Machine-learning estimates, not calculations

1. alpha-quartz SiO2 (P3221), C on O's site next to P on O's site: estimated HSE (remark: shallow levels aren't counted) (2+/+) thermodynamic transition level above the valence band edge 1.42 eV
2. beta-Ga2O3 (No. 12), (Sb_Ga + K_i) complex: ML-predicted HSE complex binding energy for neutral pair from neutral constituents (positive means attraction) 0.16 eV
3. corundum Al2O3 (No. 167), diffusion of interstitial sulfur, net charge 0: ML-r²SCAN migration barrier 1.49 eV
4. monoclinic ZrO2, (F_O + W_Zr) complex: ML-estimated HSE (remark: shallow levels aren't counted) (0/−) thermodynamic transition level below the conduction band edge 0.16 eV
5. wurtzite GaN (P63mc), La on Ga's site next to Sc on Ga's site: surrogate HSE complex binding energy for EF = Ev + Eg/2 (positive means attraction) 0.03 eV
6. fluorite-type NiSi2 (No. 225), nickel-vacancy-assisted migration of nickel-site tin: estimated r²SCAN migration barrier 3.64 eV
7. HfO2 (Pca21), Si on Hf's site next to interstitial K: ML-HSE complex binding energy for (Si_Hf-K_i)^+ from Si_Hf^0 + K_i^+ (positive means attraction) 0.92 eV
8. zincite (ZnO), (Mo_Zn + Sn_Zn) complex: ML-HSE (remark: shallow levels aren't counted) (3+/2+) thermodynamic transition level above the valence band edge 1.66 eV
9. copper oxide Cu2O (No. 224), (C_O + F_i) complex: ML-estimated HSE (remark: shallow levels aren't counted) (+/0) thermodynamic transition level above the valence band edge 0.56 eV
10. 4H-SiC (No. 186), (C_Si + Zn_Si) complex: surrogate HSE complex binding energy for (C_Si-Zn_Si)^+ from C_Si^0 + Zn_Si^+ (positive means attraction) 0.37 eV
11. wurtzite AlN (No. 186), (Mg_Al + P_N) complex: estimated HSE complex binding energy for (Mg_Al-P_N)^2+ from Mg_Al^0 + P_N^2+ (positive means attraction) 1.72 eV
12. hexagonal La2O3, (Cl_O + F_i) complex: surrogate HSE complex binding energy for neutral pair from neutral constituents (positive means attraction) 4.54 eV
13. zinc-blende InP (No. 216), (N_P + V_P) complex: ML-predicted HSE complex binding energy for (N_P-V_P)^+ from N_P^0 + V_P^+ (positive means attraction) 0.14 eV
14. zinc-blende Si0.5Ge0.5, (As_Ge + Ta_Si) complex, compositionally ordered alloy: ML-HSE complex binding energy for (As_Ge-Ta_Si)^+ from As_Ge^+ + Ta_Si^0 (positive means attraction) 0.39 eV
15. hafnon (HfSiO4), (B_Hf + P_Si) complex: estimated HSE complex binding energy for (B_Hf-P_Si)^2- from B_Hf^- + P_Si^- (positive means attraction) 1.08 eV
16. c-Si, defect pair of nitrogen on a lattice site and a vanadium interstitial: surrogate HSE complex binding energy for neutral pair from neutral constituents (positive means attraction) 2.32 eV